Estimated by a model fitted to DFT

A Cu interstitial defect paired with an O interstitial defect in cubic diamond (carbon) was studied in ML-estimated DFT-HSE06, where its pair binding energy for neutral defects (positive = bound) equals 1.48 eV.
Within estimated DFT-HSE06, Be on Hf's site next to Zr on Hf's site in monoclinic HfO2 (P21/c) is found to have a pair binding energy for EF at the CBM (positive = bound) of 0.02 eV.
Co incorporated on the C sublattice paired with interstitial C in 4H-silicon carbide was studied in ML-predicted DFT-HSE06, where its pair binding energy for (Co_{C}-C_{i})^+3 formed from Co_{C}^+1 + C_{i}^+2 (positive = bound) equals 1.34 eV.
Within ML-DFT-HSE06, Ga on Cd's site next to Re on Cd's site in zinc-blende CdTe (F-43m) is found to have a pair binding energy for EF at midgap (positive = bound) of -0.18 eV.
O on Ge's site next to Sn on Ge's site in diamond-cubic Ge (Fd-3m) was studied in ML-DFT-HSE06, where its pair binding energy for (O_{Ge}-Sn_{Ge})^-1 formed from O_{Ge}^-1 + Sn_{Ge}^0 (positive = bound) equals 0.63 eV.
A Ga antisite on the Zn site paired with La incorporated on the In sublattice in IGZO (#10) (ordered arrangement of the alloy atoms) was studied in ML-predicted DFT-HSE06, where its pair binding energy for EF at the VBM (positive = bound) equals -0.1 eV.
Cd on Zn's site next to Re on Zn's site in wurtzite ZnO (P63mc) was studied in estimated DFT-HSE06, where its pair binding energy for (Cd_{Zn}-Re_{Zn})^+2 formed from Cd_{Zn}^0 + Re_{Zn}^+2 (positive = bound) equals 0.17 eV.
Within ML-estimated DFT-HSE06, Si incorporated on the Al sublattice paired with a Be interstitial defect in wurtzite aluminum nitride (#186) is found to have a pair binding energy for neutral defects (positive = bound) of 0.64 eV.
Sn incorporated on the Si sublattice paired with a missing Si atom in zinc-blende SiGe (ordered arrangement of the alloy atoms) was studied in estimated DFT-HSE06, where its pair binding energy for (Sn_{Si}-v_{Si})^0 formed from Sn_{Si}^0 + v_{Si}^0 (positive = bound) equals 0.28 eV.
S incorporated on the O sublattice paired with a missing O atom in anatase titanium dioxide (#141) was studied in estimated DFT-HSE06, where its pair binding energy for (S_{O}-v_{O})^+6 formed from S_{O}^+4 + v_{O}^+2 (positive = bound) equals -0.23 eV.
Interstitial As paired with a Li interstitial defect in zinc-blende gallium arsenide (#216) was studied in ML-estimated DFT-HSE06, where its pair binding energy for (As_{i}-Li_{i})^+2 formed from As_{i}^+1 + Li_{i}^+1 (positive = bound) equals -0.04 eV.
Within ML-DFT-HSE06, N incorporated on the O sublattice paired with a H interstitial defect in alpha-tin monoxide is found to have a pair binding energy for (N_{O}-H_{i})^0 formed from N_{O}^-1 + H_{i}^+1 (positive = bound) of 1 eV.
Within ML-estimated DFT-HSE06, a substitutional Pd dopant paired with a substitutional Te dopant in diamond cubic silicon is found to have a pair binding energy for (Pd_{Si}-Te_{Si})^0 formed from Pd_{Si}^-1 + Te_{Si}^+1 (positive = bound) of 1.5 eV.
W on Hf's site next to a vacancy of O in HfZrO4 (Pc) (an ordered alloy) was studied in surrogate DFT-HSE06, where its pair binding energy for neutral defects (positive = bound) equals 0.77 eV.
F incorporated on the O sublattice paired with a Li interstitial defect in m-zirconium dioxide was studied in ML-predicted DFT-HSE06, where its pair binding energy for (F_{O}-Li_{i})^+2 formed from F_{O}^+1 + Li_{i}^+1 (positive = bound) equals -0.15 eV.
Within ML-predicted DFT-HSE06, C on Ga's site next to interstitial K in wurtzite GaN (P63mc) is found to have a pair binding energy for neutral defects (positive = bound) of 1.05 eV.
Within surrogate DFT-HSE06, Ta incorporated on the La sublattice paired with Zn incorporated on the La sublattice in A-lanthana is found to have a pair binding energy for neutral defects (positive = bound) of 4.06 eV.
Within estimated DFT-HSE06, a missing O atom paired with a N interstitial defect in cuprite copper(I) oxide is found to have a pair binding energy for neutral defects (positive = bound) of 0.96 eV.
Hf incorporated on the Al sublattice paired with a Be interstitial defect in θ-aluminum oxide was studied in ML-estimated DFT-HSE06, where its pair binding energy for (Hf_{Al}-Be_{i})^-1 formed from Hf_{Al}^-1 + Be_{i}^0 (positive = bound) equals 1.03 eV.
Ba incorporated on the Y sublattice paired with Ti incorporated on the Y sublattice in cubic yttria was studied in surrogate DFT-HSE06, where its pair binding energy for (Ba_{Y}-Ti_{Y})^-1 formed from Ba_{Y}^-1 + Ti_{Y}^0 (positive = bound) equals 0.33 eV.
Within ML-predicted DFT-HSE06, Hf incorporated on the Si sublattice paired with Sc incorporated on the Si sublattice in alpha-quartz silica (#154) is found to have a pair binding energy for (Hf_{Si}-Sc_{Si})^+1 formed from Hf_{Si}^0 + Sc_{Si}^+1 (positive = bound) of 0.67 eV.
Within ML-predicted DFT-HSE06, Ga incorporated on the P sublattice paired with Lu incorporated on the In sublattice in zinc-blende indium phosphide is found to have a pair binding energy for (Ga_{P}-Lu_{In})^+1 formed from Ga_{P}^+1 + Lu_{In}^0 (positive = bound) of 0.23 eV.
Within estimated DFT-HSE06, a missing Ga atom paired with a Be interstitial defect in beta-gallium(III) oxide (#12) is found to have a pair binding energy for (v_{Ga}-Be_{i})^+1 formed from v_{Ga}^-1 + Be_{i}^+2 (positive = bound) of 2.66 eV.
Within surrogate DFT-HSE06, Ge incorporated on the Si sublattice paired with Mn incorporated on the Si sublattice in sinoite (disilicon dinitride oxide) is found to have a pair binding energy for EF at the VBM (positive = bound) of 0.1 eV.
Within estimated DFT-HSE06, N incorporated on the O sublattice paired with Nb incorporated on the Si sublattice in hafnon (hafnium silicate) is found to have a pair binding energy for (N_{O}-Nb_{Si})^+6 formed from N_{O}^+5 + Nb_{Si}^+1 (positive = bound) of -1.22 eV.
C incorporated on the O sublattice paired with I incorporated on the O sublattice in bromellite (beryllium oxide) was studied in estimated DFT-HSE06, where its pair binding energy for neutral defects (positive = bound) equals 5.68 eV.
Ge incorporated on the Ga sublattice paired with N incorporated on the As sublattice in CuAu-I ordered InGaAs2 (#115) (ordered arrangement of the alloy atoms) was studied in ML-DFT-HSE06, where its pair binding energy for (Ge_{Ga}-N_{As})^+1 formed from Ge_{Ga}^+1 + N_{As}^0 (positive = bound) equals -0.14 eV.
Hf incorporated on the B sublattice paired with a N antisite on the B site in h-boron nitride was studied in estimated DFT-HSE06, where its pair binding energy for (Hf_{B}-N_{B})^-2 formed from Hf_{B}^-1 + N_{B}^-1 (positive = bound) equals 2.19 eV.
Li incorporated on the In sublattice paired with a Co interstitial defect in bixbyite indium(III) oxide was studied in ML-predicted DFT-HSE06, where its pair binding energy for (Li_{In}-Co_{i})^0 formed from Li_{In}^-2 + Co_{i}^+2 (positive = bound) equals 2.7 eV.
Within ML-DFT-HSE06, C incorporated on the Si sublattice paired with Ta incorporated on the Si sublattice in beta-silicon nitride is found to have a pair binding energy for (C_{Si}-Ta_{Si})^+2 formed from C_{Si}^+1 + Ta_{Si}^+1 (positive = bound) of 0.27 eV.
Al incorporated on the Mg sublattice paired with a K interstitial defect in rock-salt magnesium oxide was studied in surrogate DFT-HSE06, where its pair binding energy for (Al_{Mg}-K_{i})^0 formed from Al_{Mg}^+1 + K_{i}^+1 + 2 e⁻ (positive = bound) equals 0.06 eV.
Al on Si's site next to Y on Zr's site in ZrSiO4 (I41/amd) was studied in surrogate DFT-HSE06, where its pair binding energy for neutral defects (positive = bound) equals 0.37 eV.